## LuZnTl (P63/mmc)
ML-r²SCAN results
electron-phonon resistivity at 300 K: 27.0 μΩ cm

## hexagonal Ti2RhN (P63/mmc, no. 194)
ML-r²SCAN results
electron-phonon resistivity at 300 K: 37.0 μΩ cm

## rhombohedral ScTiTaWC4 (R3m, no. 160)
ML-PBEsol results
electron-phonon resistivity at 300 K: 42.7 μΩ cm

## PuNb2 (R-3m)
ML-r²SCAN results
electron-phonon resistivity at 300 K: 75 μΩ cm

## Ba3Sr2In3 (Immm)
ML-r²SCAN results
electron-phonon resistivity at 300 K: 79 μΩ cm

## tetragonal Sc4CN3 (I4/mmm, no. 139)
ML-r²SCAN results
electron-phonon resistivity at 300 K: 21.5 μΩ cm

## Sc3Al4V2Cu2Pt2 (I4/mmm)
ML-r²SCAN results
electron-phonon resistivity at 300 K: 61 μΩ cm

## rhombohedral Fe2MgO (R-3m, no. 166)
ML-r²SCAN results
electron-phonon resistivity at 300 K: 43.2 μΩ cm

## YPd2SnAs (Pmmm)
ML-r²SCAN results
electron-phonon resistivity at 300 K: 36.0 μΩ cm

## orthorhombic Y7InS5 (Cmcm, no. 63)
ML-PBEsol results
electron-phonon resistivity at 300 K: 81 μΩ cm

## orthorhombic La2PdCu3 (Fmmm, no. 69)
ML-r²SCAN results
electron-phonon resistivity at 300 K: 34.5 μΩ cm

## trigonal Zr4InN (P-3m1, no. 164)
ML-r²SCAN results
electron-phonon resistivity at 300 K: 57 μΩ cm

## rhombohedral Ru3OsNi4 (R-3m, no. 166)
ML-r²SCAN results
electron-phonon resistivity at 300 K: 24.6 μΩ cm

## Zr3Cu4Ga4 (Immm)
ML-r²SCAN results
electron-phonon resistivity at 300 K: 31.5 μΩ cm

## orthorhombic CaScSi2 (Cmcm, no. 63)
ML-r²SCAN results
electron-phonon resistivity at 300 K: 37.7 μΩ cm

## trigonal Hf18Al6Fe2Pt (P3m1, no. 156)
ML-r²SCAN results
electron-phonon resistivity at 300 K: 176 μΩ cm

## hexagonal WRh5 (P-62m, no. 189)
ML-PBEsol results
electron-phonon resistivity at 300 K: 20.0 μΩ cm

## orthorhombic CrNiB (Cmcm, no. 63)
ML-r²SCAN results
electron-phonon resistivity at 300 K: 31.3 μΩ cm

## monoclinic LiMnIn4S8 (Cm, no. 8)
ML-r²SCAN results
electron-phonon resistivity at 300 K: 127 μΩ cm

## monoclinic TiSbTe4 (C2/m, no. 12)
ML-r²SCAN results
electron-phonon resistivity at 300 K: 78 μΩ cm

## Ba2Ca4Pt (I4/mmm)
ML-r²SCAN results
electron-phonon resistivity at 300 K: 47 μΩ cm

## hexagonal Sr3Cu3SiGe2 (P63/mmc, no. 194)
ML-r²SCAN results
electron-phonon resistivity at 300 K: 35.3 μΩ cm

## tetragonal FrCu2S2 (I4/mmm, no. 139)
ML-r²SCAN results
electron-phonon resistivity at 300 K: 50 μΩ cm

## trigonal Gd8Fe3CoNi4 (P-3m1, no. 164)
ML-r²SCAN results
electron-phonon resistivity at 300 K: 52 μΩ cm

## orthorhombic Ti4Ge2C3 (Pnma, no. 62)
ML-r²SCAN results
electron-phonon resistivity at 300 K: 36.5 μΩ cm

## orthorhombic ScInSn (Cmcm, no. 63)
ML-r²SCAN results
electron-phonon resistivity at 300 K: 21.9 μΩ cm

## trigonal SrNiCu (P-3m1, no. 164)
ML-PBEsol + spin-orbit coupling results
electron-phonon resistivity at 300 K: 12.7 μΩ cm

## hexagonal TmFAl (P-62m, no. 189)
ML-r²SCAN results
electron-phonon resistivity at 300 K: 48 μΩ cm

## tetragonal BaSr2La3Cu30 (I-4m2, no. 119)
ML-PBEsol results
electron-phonon resistivity at 300 K: 31.2 μΩ cm

## CuAu3 (P63/mmc)
ML-r²SCAN results
electron-phonon resistivity at 300 K: 4.56 μΩ cm

## Sc3TeSe (P21/m)
ML-r²SCAN results
electron-phonon resistivity at 300 K: 121 μΩ cm

## triclinic NbCu2AuSe7 (P1, no. 1)
ML-r²SCAN results
electron-phonon resistivity at 300 K: 124 μΩ cm